Machine-learning estimates for materials that may not exist.

- tetragonal Th<sub>2</sub>N<sub>2</sub>Te(101) on a monoclinic Ga<sub>2</sub>S<sub>3</sub>(010) substrate: ML-r²SCAN+rVV10 (remark: this method failed a lab check) work of separation 0.97 J/m²
- Cmcm InI(010) on P63/mmc MoS2(0001): ML-r²SCAN+rVV10 (remark: this method failed a lab check) work of separation 0.29 J/m²
- I4/mcm CoSn2(110) on P-31m Li2ZrF6(10-11): ML-r²SCAN+rVV10 (remark: this method failed a lab check) work of separation 0.22 J/m²
- P63/mmc CaIn2P2(0001) on R-3m TlErS2(0001): ML-r²SCAN+rVV10 (remark: this method failed a lab check) work of separation 0.52 J/m²
- P-6m2 WN(10-10) on P-62m SrAs(10-10): ML-r²SCAN+rVV10 (remark: this method failed a lab check) work of separation 1.34 J/m²
- tetragonal PbTiO<sub>3</sub>(210) on a tetragonal CuAl<sub>2</sub>(101) substrate: ML-r²SCAN+rVV10 (remark: this method failed a lab check) work of separation 1.70 J/m²
- cubic Laves phase NdMg<sub>2</sub>(111) on a tetragonal CuInSe<sub>2</sub>(101) substrate: ML-r²SCAN+rVV10 (remark: this method failed a lab check) work of separation 2.15 J/m²
- Cmc21 Y3GaO6(110) on I-42d AgInTe2(001): ML-r²SCAN+rVV10 (remark: this method failed a lab check) work of separation 0.57 J/m²
- Im-3m Mo(110) on P-6c2 BaTiSi3O9(0001): ML-r²SCAN+rVV10 (remark: this method failed a lab check) work of separation 2.26 J/m²
- rhombohedral B<sub>6</sub>As(10-11) on a tetragonal BaTiO<sub>3</sub>(100) substrate: ML-r²SCAN+rVV10 (remark: this method failed a lab check) work of separation 1.60 J/m²
- orthorhombic PdF<sub>4</sub>(110) on an α-SeO<sub>2</sub>(100) substrate: ML-r²SCAN+rVV10 (remark: this method failed a lab check) work of separation 0.47 J/m²
- body-centered cubic W(100) on a tetragonal SrWO<sub>4</sub>(001) substrate: ML-r²SCAN+rVV10 (remark: this method failed a lab check) work of separation 1.94 J/m²
- trigonal TiSe<sub>2</sub>(0001) on an AgF(100) (Fm-3m) substrate, coincidence cell 2: ML-r²SCAN+rVV10 (remark: this method failed a lab check) work of separation 0.62 J/m²
- cubic SrTe(100) on a tetragonal K<sub>2</sub>HgO<sub>2</sub>(001) substrate: ML-r²SCAN+rVV10 (remark: this method failed a lab check) work of separation 0.33 J/m²
- tetragonal MoSi<sub>2</sub>(101) on an anti-ThCr2Si2-type Gd<sub>2</sub>BiO<sub>2</sub>(001) substrate: ML-r²SCAN+rVV10 (remark: this method failed a lab check) work of separation 2.79 J/m²
- rhombohedral Ga<sub>2</sub>O<sub>3</sub>(01-12) on a hexagonal Ru(10-10) substrate: ML-r²SCAN+rVV10 (remark: this method failed a lab check) work of separation 2.44 J/m²